This document contains no calculations or measurements, only machine-learned estimates of what each named method would give. Some random noise has been added.

Question: For a monovacancy with one P and three Bi substituted in its first shell in Ge, what is the total complex binding energy (summed formation energies of the neutral constituents minus that of the neutral cluster) in ML-HSE06? Answer: 6.2 eV.
ML-r2SCAN puts the dopant segregation energy for N on a host lattice site at the interface of Si(001) with an overlayer of NiSb (NiAs type) (remark: an idealized interface) at -2.0 eV.
According to ML-r2SCAN, the interface segregation energy for a single Au interstitial at the Si(110) face beneath a layer of W (bcc) (remark: an idealized interface) equals -2.0 eV.
Question: For the W(110)-on-B-ended HfB2(0001) (aluminium diboride structure) interface carrying a sheet density of 4.7e14 H atoms per cm² (remark: not checked against measurements), what is the relaxed film-substrate work of separation in ML-r2SCAN? Answer: about 4.0 J/m2.
The ML-HSE06 neutral complex binding energy for an interstitial Nb atom and an extra W atom between lattice sites side by side in germanium is about 2.1 eV.
For the pair binding strength (energy by which the neutral pair lies below its separate neutral constituents) of substitutional Sn on the Si site immediately neighbouring the Fe_i defect in Si (Fd-3m), ML-HSE06 yields -0.3 eV.
For the relaxed work of separation (impurity left on the energetically preferred surface) of the Rh(111)/lithium niobate-type LiNbO3(11-20) interface with C at 0.16 monolayer coverage (remark: this method failed a lab check: a work of adhesion's change between two substrates), ML-r2SCAN+rVV10 yields 1.18 J/m2.
If ML-r2SCAN+rVV10 is used for Co(0001) bonded to SiO2(101) (α-cristobalite structure) with C at a dose of 9.8e14 cm^-2 in between (remark: this method failed a lab check: a work of adhesion's change between two substrates), the resulting separation energy per unit area (after relaxation, impurity kept on the side that minimizes the energy) is about 0.38 J/m².
The entry for the W_i defect and interstitial Ti in adjacent positions in the Si lattice records the ML-HSE06 neutral-pair binding energy (positive when the pair is more stable than its separate neutral parts) as 0.92 eV.
System: one Y atom in place of a host Si atom and Zr at a site normally held by Si side by side in SiGe (F-43m); functional: ML-HSE06; pair binding energy (energy of the isolated neutral defects minus that of the neutral pair): 1.5 eV.
In this work, the bulk-to-interface segregation energy for one Co atom in an interstitial position at the buried interface of LaSi2-covered SiGe(110) (remark: an idealized interface) at the ML-r2SCAN level is -1.9 eV.
